ML-r2SCAN gives the CdS(000-1)/Ni2Si interface an interfacial energy γ of 1.39 J/m2.

ML-r2SCAN gives the InAs(110)/Nb interface an interfacial energy γ of 0.04 J/m2.